Surrogate-model predictions

* wurtzite GaN, manganese at the gallium position paired with yttrium at the gallium position: estimated HSE06 hybrid DFT binding energy (positive if they attract) (between neutral defects) 0.24 eV
* β-Ga2O3 (space group C2/m, no. 12), selenium at the oxygen position paired with titanium at the gallium position: ML-predicted HSE06 hybrid DFT binding energy (positive if they attract) (Se_O(0) + Ti_Ga(+1) → Se_O–Ti_Ga(+1)) -0.17 eV
* zinc blende GaSb, lithium at the gallium position paired with tungsten at the gallium position: ML-predicted HSE06 hybrid DFT binding energy (positive if they attract) (Fermi level at the valence band's top) 0.46 eV
* monoclinic ZrO2 (space group P21/c), F on O's site next to In on Zr's site: ML-estimated HSE06 hybrid DFT binding energy (positive if they attract) (F_O(+1) + In_Zr(-1) → F_O–In_Zr(0)) 0.48 eV
* wurtzite BeO, gallium at the beryllium position paired with a vacant oxygen site: ML-HSE06 hybrid DFT binding energy (positive if they attract) (Fermi level at the valence band's top) -1.46 eV
* zinc blende CdTe (space group F-43m, no. 216), chlorine at the tellurium position paired with titanium at the cadmium position: ML-HSE06 hybrid DFT binding energy (positive if they attract) (between neutral defects) 0.42 eV
* sinoite (N2OSi2), calcium at the silicon position paired with sulfur at the oxygen position: ML-HSE06 hybrid DFT binding energy (positive if they attract) (Ca_Si(0) + S_O(+1) → Ca_Si–S_O(+1)) 3.23 eV
* GaInO4Zn (space group P2/m, no. 10), tin at the indium position paired with antisite zinc on the indium sublattice, ordered alloy structure: ML-HSE06 hybrid DFT binding energy (positive if they attract) (Fermi level at the valence band's top) -0.05 eV
* cubic SZn, silver at the zinc position paired with lithium at the zinc position: ML-HSE06 hybrid DFT binding energy (positive if they attract) (Ag_Zn(0) + Li_Zn(-1) → Ag_Zn–Li_Zn(-1)) 0.19 eV
* BN (space group F-43m), Mg on B's site next to a vacancy of B: estimated HSE06 hybrid DFT binding energy (positive if they attract) (Mg_B(-1) + v_B(-2) → Mg_B–v_B(-3)) -0.16 eV
* alpha-Al2O3 (space group R-3c, no. 167), iron at the aluminum position paired with fluorine at an interstitial site: ML-estimated HSE06 hybrid DFT binding energy (positive if they attract) (Fe_Al(-1) + F_i(-1) → Fe_Al–F_i(-2)) -0.02 eV
* zinc blende InP, zinc at the indium position paired with copper at an interstitial site: ML-HSE06 hybrid DFT binding energy (positive if they attract) (Fermi level at the valence band's top) 0.52 eV